Calculated results with some random noise added

HfZrO4 in Pc, Ta on the Hf site paired with substitutional Y on the Zr sublattice, an ordered alloy; approximate HSE06; position of the 0/-1 level above the VBM: 4.78 eV
diamond cubic Si, Se at a site normally held by Si directly beside the Ni interstitial; approximate HSE06; transition level above valence band (+1/0): 0.83 eV
sapphire (Al2O3), C on O's site next to N on O's site; approximate HSE06; transition level for +1/0 relative to the VBM: 3.73 eV
bixbyite Y2O3, complex of F at an O site and Hf in place of one Y atom; approximate HSE06; thermodynamic +2/0 level above the valence band: 4.32 eV
wurtzite AlN in P63mc, B-on-Al substitution and Be on the Al sublattice side by side; approximate HSE06; location of ε(0/-1) above the valence band edge: 1.48 eV
baddeleyite (ZrO2), Mg on Zr's site next to Y on Zr's site; approximate HSE06; 0/-1 thermodynamic level (from VBM): 1.74 eV
wurtzite GaN, nearest-neighbor pair of interstitial F and substitutional Cd on the Ga sublattice; approximate HSE06 (remark: Cd_Ga–F_i can rearrange into a lower defect); ε(0/-1) − E_V: 0.8 eV
bulk 2H-MoS2, Mo vacancy; approximate HSE06 (remark: v_Mo(-3) may not be converged); transition level above valence band (-2/-3): 1.38 eV